Estimates, from a fitted model

For each compound: ML-estimated modulus of rigidity [gigapascals]; ML-estimated highest phonon frequency [cm^-1]; ML-estimated characteristic Debye temperature [K]; ML-estimated volume per atom [Å³]
zinc iridium rhodium antimonide ZnIrRh₂Sb₂: 64 250 273 16.9
Fe-Co compound Fe₀.₄Co₀.₆ (P6₃/mmc): 80 290 456 11.6
Rh0.98Co0.02: 149 240 491 13.7
HfSe₀.₀₅O₁.₉₅: 100 750 461 11.6
ZnGeF₆ (R3̄): 31.1 660 368 12.1
sodium tantalum cobalt oxide NaTa₂CoO₇: 79 890 442 11.4
CeFeO3 (Pnma): 75 620 453 12.0
Zn3Al2(SiO4)3: 88 1000 675 9.5
tantalum gallium carbide Ta₁₀Ga₆C (P3̄1m): 95 530 302 16.0
K₂BaBr₂F₁₀: 9.4 540 195 17.6
AlTi₂C₀.₅₆N₀.₄₄: 122 660 730 13.4
ScMo4C3: 124 700 531 12.0
Sr-Bi compound Sr₃Bi₂: 17.7 130 164 38
cadmium beryllium telluride Cd₀.₉₄Be₀.₀₆Te: 14.9 300 163 33
BTi₂Ag: 66 610 418 14.1
Cu-Au compound Cu₀.₄Au₀.₆: 35.9 190 214 15.0
TiSiO₄ (I4₁/amd): 108 1000 792 10.0
Cd₄P₂O₉: 32.8 1100 346 12.7
europium gallium oxide EuGa₂O₄: 43.7 750 374 14.2
Mn-Pd-Al compound MnPd₂Al (Fm3̄m): 41.3 260 273 14.6
B4Ga: 120 1100 786 8.9
Si₀.₇₃In₀.₂₇Bi₂Se₄: 18.7 330 173 27
SrCoAsHO₅: 37.0 1800 389 12.1
Cu-Eu-Ga compound Cu₂EuGa₃: 44.8 240 296 17.7